Machine-learning estimates, not calculations

When Te incorporated on the Si sublattice next to Sr incorporated on the Si sublattice in 4H-silicon carbide is calculated with ML-estimated HSE06, the E_bind (neutral pair from neutral constituents, positive if bound) is 3.55 eV.

We ran ML-predicted HSE06 on an interstitial H atom next to Mo incorporated on the Hf sublattice in monoclinic hafnium oxide and found that its E_bind (Fermi level at the host's own trapped hole's level, positive if bound) is -0.36 eV.